Machine-learning estimates, not calculations

When Co2AlSi2 (11-20) on a BaHCl (001) substrate is calculated with ML-predicted r2SCAN+rVV10 (remark: this method failed a lab check: work of separation), the work of separation per unit area is 0.38 J m-2. When NbIr (110) on a SrS2 (001) substrate is calculated with ML-predicted r2SCAN+rVV10 (remark: this method failed a lab check: work of separation), the work of separation per unit area is 3.02 J m-2. We ran ML-predicted r2SCAN+rVV10 on Nb3Te (111) on a SrTa2O6 (101) substrate (remark: this method failed a lab check: work of separation) and found that its work of separation per unit area is 1.66 J m-2. We ran ML-predicted r2SCAN+rVV10 on K2HgO2 (001) on a hexagonal GaN (10-10) substrate and found that its work of separation per unit area is 0.44 J m-2. When Pt (110) on a RbDyS2 (0001) substrate is calculated with ML-predicted r2SCAN+rVV10 (remark: this method failed a lab check: work of separation), the work of separation per unit area is 0.63 J m-2. When Co2B (101) on a Ru7B3 (11-20) substrate is calculated with ML-predicted r2SCAN+rVV10, the work of separation per unit area is 4.81 J m-2. We ran ML-predicted r2SCAN+rVV10 on P-3m1 Zr5Te6(10-10) on P63/mmc Lu(0001) and found that its work of separation per unit area is 1.96 J m-2. When ScSe (100) on a Bi2OS2 (001) substrate is calculated with ML-predicted r2SCAN+rVV10 (remark: this method failed a lab check: work of separation), the work of separation per unit area is 1.11 J m-2.